β-Al1.25Ga0.75O3/β-Al0.75In0.25GaO3 on β-Al0.75Ga1.25O3(001); an ML model of a dielectric-dependent hybrid+SOC (remark: this method failed a lab check); valence band offset E$_{v}$(β-Al$_{1.25}$Ga$_{0.75}$O$_{3}$) − E$_{v}$(β-Al$_{0.75}$In$_{0.25}$GaO$_{3}$): -0.2 eV
Ca$_{x}$Pb$_{1-x}$SnO$_{3}$ (x = 0.5)/YSc$_{x}$In$_{1-x}$O$_{3}$ (x = 0.5) heterostructure on a (001) KTaO$_{3}$ substrate; an ML model of a dielectric-dependent hybrid+SOC (remark: this method failed a lab check); valence band offset E$_{v}$(Ca$_{0.5}$Pb$_{0.5}$SnO$_{3}$) − E$_{v}$(YSc$_{0.5}$In$_{0.5}$O$_{3}$): 0.8 eV
BaTiO$_{3}$/K$_{x}$Na$_{1-x}$NbO$_{3}$ (x = 0.5) heterostructure on a (001) LaSc$_{0.75}$In$_{0.25}$O$_{3}$ substrate; an ML model of a dielectric-dependent hybrid+SOC (remark: this method failed a lab check); valence band offset E$_{v}$(BaTiO$_{3}$) − E$_{v}$(K$_{0.5}$Na$_{0.5}$NbO$_{3}$): 0.1 eV
SrSnO$_{3}$/LaAl$_{x}$Sc$_{1-x}$O$_{3}$ (x = 0.25) heterostructure on a (001) PbZr$_{0.75}$Ti$_{0.25}$O$_{3}$ substrate; an ML model of a dielectric-dependent hybrid+SOC (remark: this method failed a lab check); valence band offset E$_{v}$(SrSnO$_{3}$) − E$_{v}$(LaAl$_{0.25}$Sc$_{0.75}$O$_{3}$): -0.7 eV
NaSbO$_{3}$/Ba$_{x}$Sr$_{1-x}$ZrO$_{3}$ (x = 0.5) heterostructure on a (001) SrZr$_{0.25}$Sn$_{0.75}$O$_{3}$ substrate; an ML model of a dielectric-dependent hybrid+SOC (remark: this method failed a lab check); valence band offset E$_{v}$(NaSbO$_{3}$) − E$_{v}$(Ba$_{0.5}$Sr$_{0.5}$ZrO$_{3}$): -0.1 eV
β-(Al$_{x}$Ga$_{1-x}$)$_{2}$O$_{3}$ (x = 0.125)/β-Ga$_{2}$O$_{3}$ heterostructure on a (010) β-AlGaO$_{3}$ substrate; an ML model of a dielectric-dependent hybrid+SOC (remark: this method failed a lab check); valence band offset E$_{v}$(β-Al$_{0.25}$Ga$_{1.75}$O$_{3}$) − E$_{v}$(β-Ga$_{2}$O$_{3}$): 0.0 eV
YLuO$_{3}$/KTaO$_{3}$ heterostructure on a (001) PbZr$_{0.25}$Ti$_{0.75}$O$_{3}$ substrate; an ML model of a dielectric-dependent hybrid+SOC (remark: this method failed a lab check); valence band offset E$_{v}$(YLuO$_{3}$) − E$_{v}$(KTaO$_{3}$): 0.5 eV
β-Al$_{x}$In$_{1-x}$GaO$_{3}$ (x = 0.75)/β-(Al$_{x}$Ga$_{1-x}$)$_{2}$O$_{3}$ (x = 0.25) heterostructure on a (−201) β-AlGaO$_{3}$ substrate; an ML model of a dielectric-dependent hybrid+SOC (remark: this method failed a lab check); valence band offset E$_{v}$(β-Al$_{0.75}$In$_{0.25}$GaO$_{3}$) − E$_{v}$(β-Al$_{0.5}$Ga$_{1.5}$O$_{3}$): 0.1 eV
Sr$_{0.5}$Ca$_{0.5}$Hf$_{0.5}$Sn$_{0.5}$O$_{3}$/BiLuO$_{3}$ heterostructure on a (001) LaGa$_{0.25}$Sc$_{0.75}$O$_{3}$ substrate; an ML model of a dielectric-dependent hybrid+SOC (remark: this method failed a lab check); valence band offset E$_{v}$(Sr$_{0.5}$Ca$_{0.5}$Hf$_{0.5}$Sn$_{0.5}$O$_{3}$) − E$_{v}$(BiLuO$_{3}$): -1.7 eV
PbZrO$_{3}$/SrHf$_{x}$Ti$_{1-x}$O$_{3}$ (x = 0.25) heterostructure on a (001) SrTiO$_{3}$ substrate; an ML model of a dielectric-dependent hybrid+SOC (remark: this method failed a lab check); valence band offset E$_{v}$(PbZrO$_{3}$) − E$_{v}$(SrHf$_{0.25}$Ti$_{0.75}$O$_{3}$): 1.0 eV
NaTa$_{x}$Sb$_{1-x}$O$_{3}$ (x = 0.5)/NaTaO$_{3}$ heterostructure on a (001) LaScO$_{3}$ substrate; an ML model of a dielectric-dependent hybrid+SOC (remark: this method failed a lab check); valence band offset E$_{v}$(NaTa$_{0.5}$Sb$_{0.5}$O$_{3}$) − E$_{v}$(NaTaO$_{3}$): -0.3 eV
Ca$_{x}$Pb$_{1-x}$HfO$_{3}$ (x = 0.5)/CaSnO$_{3}$ heterostructure on a (001) Ca$_{0.5}$Pb$_{0.5}$HfO$_{3}$ substrate; an ML model of a dielectric-dependent hybrid+SOC (remark: this method failed a lab check); valence band offset E$_{v}$(Ca$_{0.5}$Pb$_{0.5}$HfO$_{3}$) − E$_{v}$(CaSnO$_{3}$): 1.7 eV